# Estimates from a network trained on simulations for possibly hypothetical materials (not first-principles results)

ML-DFT-r2SCAN run on orthorhombic Ni4 Pu3 Sc2 (space group Cmcm), (151) surface plane finished: surface energy γ = 1.28 J/m^2
ML-DFT-r2SCAN run on W3Fe on an a-Al2O3 substrate (remark: a learned potential made the glass; this method failed a lab check) finished: EWF = 4.09 eV
ML-DFT-r2SCAN run on Sr3Zr2N2O12 (space group P-1) finished: hole eff. mass = 10.4 m_e
ML-DFT-r2SCAN run on Pb3Ca on amorphous SiO2 (remark: a learned potential made the glass) finished: rigid work of separation = 0.89 J/m^2
ML-DFT-r2SCAN run on W3Ni on an a-Al2O3 substrate (remark: a learned potential made the glass; this method failed a lab check) finished: EWF = 4.14 eV
ML-DFT-r2SCAN run on tetragonal lithium lutetium fluoride (LiLuF4) (space group I41/amd), neutral fluorine vacancy defect (Vac_F), under fluorine-rich conditions finished: defect formation enthalpy ΔH_f = 7.16 eV
ML-DFT-r2SCAN run on hexagonal Ag1 Ti1 Zn1 (space group P-6m2) finished: ω_p = 3.95 eV
ML-r2SCAN with HSE06 band edges run on Mg4Se3S (space group P63/mmc), Mg on Se's site, in the growth that favours it most (remark: further charges may be stable) finished: midgap formation energy = 1.61 eV
ML-DFT-r2SCAN run on monoclinic As4 Cd1 K3 P3 Zn8 (space group P21), temperature: 300 finished: isotropic average of the lattice thermal conductivity tensor at 300 K without isotopic disorder (phonon Boltzmann equation, r2SCAN meta-GGA) = 1.40 W/m-K
ML-G0W0 with spin-orbit coupling run on triclinic Ag1 C2 O6 Y1 (space group P-1) finished: predicted energy band gap = 5.84 eV
ML-r2SCAN and HSE06 run on Cd2FeCuSe4O12 (space group P-1) finished: optical dielectric constant = 3.63
ML-DFT-r2SCAN run on crystalline IrPt on amorphous ZrO2 (remark: a learned potential made the glass; this method failed a lab check) finished: EWF = 5.18 eV